orthorhombic Ba$_2$TiOS$_3$ (Immm) by ML-r²SCAN → cohesive energy with SOC 5.32 eV per atom
tetragonal TlNi$_2$Ga (P4/mmm) by ML-r²SCAN → visible transmittance T$_{vis}$ at a film thickness of 10 nm 31.5 %
orthorhombic TaVPd$_6$ (Pmm2) by ML-r²SCAN → bare conduction-electron plasma energy E$_p$ 2.84 eV
orthorhombic Ca$_4$Sc$_3$Al$_6$Zn$_2$Ga$_8$Ir (Amm2) by ML-r²SCAN → shear-wave speed c$_s$ 3.21 km s⁻¹